Machine-learning estimates, not calculations

{"formula": "m-HfO2", "case": "selenium at an oxygen site paired with a Si_Hf substitution", "xc": "ML-predicted HSE06", "complex binding energy, Se_O(0) + Si_Hf(0) → Se_O–Si_Hf(0) [eV]": 1.87}
{"formula": "rutile TiO2", "case": "missing O atom beside substitutional Cu on the Ti sublattice", "xc": "ML-predicted HSE06", "complex binding energy, Cu_Ti(0) + v_O(+2) → Cu_Ti–v_O(+2) [eV]": 0.71}
{"formula": "C-type Y2O3", "case": "Ta replacing an Y atom beside substitutional Ga on the O sublattice", "xc": "surrogate HSE06", "energy lowering upon pairing, Ga_O(+3) + Ta_Y(+2) → Ga_O–Ta_Y(+5) [eV]": -0.67}
{"formula": "bixbyite In2O3", "sg": "Ia-3", "case": "tin at an indium site beside substitutional manganese on the indium sublattice", "xc": "estimated HSE06", "binding energy of the neutral pair [eV]": 0.02}
{"formula": "diamond", "case": "nearest-neighbor pair of interstitial Li and substitutional Ge on the C sublattice", "xc": "ML-predicted HSE06", "binding energy associated with Ge_C(0) + Li_i(+1) → Ge_C–Li_i(+1) [eV]": 0.27}
{"formula": "zinc-blende ZnSe", "case": "complex of Mg replacing a Zn atom and N in place of one Se atom", "xc": "estimated HSE06", "equilibrium binding energy at the valence band's top [eV]": 0.4}
{"formula": "ZrO2", "sg": "P42/nmc", "case": "interstitial bismuth diffusion, tetragonal, charge +3", "xc": "ML-predicted r2SCAN", "migration barrier [eV]": 1.94}
{"formula": "wurtzite ZnO", "sg": "P63mc", "case": "1NN complex of the Zn monovacancy with one Be atom in an interstitial position", "xc": "ML-HSE06", "energy released by the reaction v_Zn(-1) + Be_i(+2) → v_Zn–Be_i(+1) [eV]": 3.22}
{"formula": "zinc-blende BAs", "case": "complex of Li on the B site and Sc substituting for B", "xc": "ML-predicted HSE06", "binding energy (attraction positive) for Li_B(0) + Sc_B(0) + h⁺ → Li_B–Sc_B(+1) [eV]": 0.53}
{"formula": "rock-salt ZrN", "case": "Al on the N site paired with a N vacancy", "xc": "ML-r2SCAN", "migration enthalpy [eV]": 4.46}
{"formula": "SiC", "sg": "F-43m", "case": "I_Si–V_Si pair [-2], 3C", "xc": "ML-predicted r2SCAN", "migration barrier [eV]": 4}
{"formula": "2H-AlN", "case": "Ta_Al-V_Al pair", "xc": "ML-estimated HSE06", "remark": "shallow levels aren't counted", "ε(+1/0) − E_V [eV]": 1.61}